Predictions of a model fitted to DFT for possibly hypothetical materials:

ML-DFT-r2SCAN predicts that the (100) surface of YbSb2S4 (space group Pnma) has an E_surf of 0.3 J m⁻².

ML-r²SCAN+rVV10 gives the silver indium selenide (101)/Cu3VS4 (110) interface, lattice match 2 (remark: this method failed a lab check) a work per unit area to separate the interface into two free surfaces of 0.7 J m⁻².

ML-HSE06 on a learned potential's paths gives vacancy-mediated Ag self-diffusion in silver tantalum niobium oxide (Ag4Ta3NbO12) (space group R3) (ion charge: 1, path: the easiest) an E_mig of 0.9 eV.

ML-DFT-r2SCAN gives magnesium tin germanide (Mg6Sn2Ge) (space group Immm) (for T = 300 K) a κ_lat without phonon-isotope scattering of 5 W/mK.